monoclinic Pd(NO3)2·2H2O (P21/c, No. 14); ML-HSE06; predicted band gap E_g 3.96 eV
cubic CsRb6NaGe6Si2 (Pa-3, No. 205); ML-HSEsol; predicted band gap E_g 2.07 eV
rhombohedral Rb3PtAl3O8 (R-3m, No. 166); ML-G0W0 with spin-orbit coupling; predicted band gap E_g 4.85 eV
YAl7Te16O44 (P1); ML-HSE06; predicted band gap E_g 4.18 eV
orthorhombic cobalt hydrogencyanamide (CoC2N4H2) (Pnnm, No. 58); ML-HSE06; predicted band gap E_g 3.53 eV
Rb3GeTe3 (C2/c); an ML model of an optimally tuned hybrid with spin-orbit coupling; predicted band gap E_g 2.54 eV
cubic SnAs4Se8 (F-43m, No. 216); ML-HSE06; predicted band gap E_g 0.85 eV
BiAl(BO3)2 (P-31c); ML-G0W0 with spin-orbit coupling; predicted band gap E_g 5.47 eV
GaBP2 (P-6m2); ML-HSEsol; predicted band gap E_g 0.44 eV
Fr3Cr4Ni3Au3O5F20 (P1); ML-HSE06; predicted band gap E_g 2.64 eV
C13H11NNiO6 (Ibca); ML-HSE06; predicted band gap E_g 3.62 eV
LiIn5Si2P2O17 (P1); ML-HSE06; predicted band gap E_g 4.20 eV
rhombohedral Sc4SiGeS2 (R-3, No. 148); ML-HSE06; predicted band gap E_g 0.00 eV
triclinic SiAs4Se8 (P1, No. 1); ML-HSE06; predicted band gap E_g 1.67 eV
rhombohedral Ba12Si3Ge2Te5Cl10 (R-3m, No. 166); ML-HSE06; predicted band gap E_g 1.04 eV
orthorhombic Cu3Cd4O6(OH)F (Pnma, No. 62); ML-HSE06; predicted band gap E_g 2.30 eV
orthorhombic Ba5Al2S8 (Cmce, No. 64); ML-HSE06; predicted band gap E_g 3.59 eV
cubic Rb6OTe2 (Fm-3m, No. 225); ML-HSE06; predicted band gap E_g 2.40 eV
Sc4AlInN6 (Fddd); ML-HSE06; predicted band gap E_g 1.93 eV
triclinic C30H18F4 (P-1, No. 2); ML-HSE06; predicted band gap E_g 2.84 eV
tetragonal RbI2 (I4/mmm, No. 139); ML-HSE06; predicted band gap E_g 2.04 eV
trigonal La2AsTe3 (P-3m1, No. 164); ML-HSE06; predicted band gap E_g 0.00 eV
rhombohedral Y2MgMoO6 (R-3, No. 148); ML-HSE06; predicted band gap E_g 1.75 eV
trigonal Ba4CaMn2O9 (P321, No. 150); ML-HSE06; predicted band gap E_g 4.17 eV